Learned estimates of DFT results for real and hypothetical materials:

With ML-r2SCAN+rVV10, we obtain for amorphous Bi94La6 oxynitride with 12% N (remark: a learned potential made the glass) an E-modulus of 41.9 GPa.

With ML-DFT (r2SCAN), we obtain for amorphous Hf47W53 alloy (remark: a learned potential made the glass; the modulus is about 15% above a fully relaxed glass's) an E-modulus of 131 GPa.

Calculations on a-In18S61Se21 with ML-r2SCAN+rVV10 (remark: a learned potential made the glass) yield an E-modulus of 20.0 GPa.

With ML-r2SCAN+rVV10, we obtain for amorphous 88.3TeO2–11.7Ta2O5 (mol%) (remark: a learned potential made the glass) an E-modulus of 54 GPa.

Calculations on amorphous Ta71Mo23Te6 oxide with ML-r2SCAN+rVV10 (remark: a learned potential made the glass) yield an E-modulus of 76 GPa.

Calculations on a-Hf0.7Y0.3O0.964N0.591 with ML-r2SCAN+rVV10 (remark: a learned potential made the glass) yield an E-modulus of 142 GPa.

Calculations on amorphous Ta56Nb36Ga8 oxide with ML-r2SCAN+rVV10 (remark: a learned potential made the glass) yield an E-modulus of 78 GPa.

Calculations on a-Sc18As9Te73 with ML-r2SCAN+rVV10 (remark: a learned potential made the glass) yield an E-modulus of 23.9 GPa.

Calculations on a-Ti0.74Al0.22Ca0.04O1.023N0.551 with ML-r2SCAN+rVV10 (remark: a learned potential made the glass) yield an E-modulus of 155 GPa.

Calculations on amorphous Pb54Te46 oxide with ML-r2SCAN+rVV10 (remark: a learned potential made the glass) yield an E-modulus of 29.3 GPa.

With ML-r2SCAN+rVV10, we obtain for amorphous Hf33Zr25Ge22Ti20 oxide (remark: a learned potential made the glass) an E-modulus of 119 GPa.

Calculations on a-C60H40 (ρ = 2.481 g/cm³) with ML-r2SCAN+rVV10 (remark: a learned potential made the glass) yield an E-modulus of 399 GPa.

Calculations on amorphous Sn42Ge29W21Al8 oxide with ML-r2SCAN+rVV10 (remark: a learned potential made the glass) yield an E-modulus of 76 GPa.

With ML-r2SCAN+rVV10, we obtain for amorphous 52.3In2O3–43.8ZnO–3.9B2O3 (mol%) (remark: a learned potential made the glass) an E-modulus of 103 GPa.

With ML-r2SCAN+rVV10, we obtain for a-Si0.71Al0.29O0.367N0.992 (remark: a learned potential made the glass) an E-modulus of 212 GPa.

Calculations on amorphous Fe84B13Hf3 alloy with ML-DFT (r2SCAN) (remark: a learned potential made the glass; the modulus is about 15% above a fully relaxed glass's) yield an E-modulus of 156 GPa.

With ML-r2SCAN+rVV10, we obtain for amorphous Ta76Al12Hf7Ba5 oxide (remark: a learned potential made the glass) an E-modulus of 92 GPa.

Calculations on a-Ti0.7P0.3O0.425N1.15 with ML-r2SCAN+rVV10 (remark: a learned potential made the glass) yield an E-modulus of 153 GPa.

With ML-r2SCAN+rVV10, we obtain for amorphous La81Sb19 oxide (remark: a learned potential made the glass) an E-modulus of 78 GPa.

With ML-r2SCAN+rVV10, we obtain for amorphous As26Sn14Si6Se54 (remark: a learned potential made the glass) an E-modulus of 18.5 GPa.

Calculations on amorphous H46Fe47O2Si5 at 1.916 g/cm³ with ML-r2SCAN+rVV10 (remark: a learned potential made the glass) yield an E-modulus of 120 GPa.

Calculations on amorphous 71HfO2–29P2O5 (mol%) with ML-r2SCAN+rVV10 (remark: a learned potential made the glass) yield an E-modulus of 83 GPa.

With ML-r2SCAN+rVV10, we obtain for a-Si0.69Y0.31O0.601N0.83 (remark: a learned potential made the glass) an E-modulus of 146 GPa.

With ML-r2SCAN+rVV10, we obtain for amorphous Al55B30Si15 oxynitride with 46% N (remark: a learned potential made the glass) an E-modulus of 159 GPa.

Calculations on amorphous 37.4B2O3–33.6SiO2–15.3Al2O3–13.7ZrO2 (mol%) with ML-r2SCAN+rVV10 (remark: a learned potential made the glass) yield an E-modulus of 54 GPa.

With ML-r2SCAN+rVV10, we obtain for amorphous 51HfO2–26.5SiO2–20.4TiO2–2Al2O3 (mol%) (remark: a learned potential made the glass) an E-modulus of 115 GPa.

With ML-r2SCAN+rVV10, we obtain for a-Hf0.76Sr0.13Y0.11O1.656N0.106 (remark: a learned potential made the glass) an E-modulus of 127 GPa.

Calculations on amorphous Lu58Fe28Ta14 oxide with ML-r2SCAN+rVV10 (remark: a learned potential made the glass) yield an E-modulus of 111 GPa.

Calculations on amorphous 43Na2O–26.2Al2O3–17.8P2O5–13.1ZrO2 (mol%) with ML-r2SCAN+rVV10 (remark: a learned potential made the glass) yield an E-modulus of 58 GPa.

Calculations on a-Ti76N20Ni4 (ρ = 2.216 g/cm³) with ML-r2SCAN+rVV10 (remark: a learned potential made the glass) yield an E-modulus of 144 GPa.

Calculations on a-Sn27Si63Te10 with ML-r2SCAN+rVV10 (remark: a learned potential made the glass) yield an E-modulus of 70 GPa.

Calculations on amorphous 65.8SnO2–30.9Na2O–3.4Ga2O3 (mol%) with ML-r2SCAN+rVV10 (remark: a learned potential made the glass) yield an E-modulus of 78 GPa.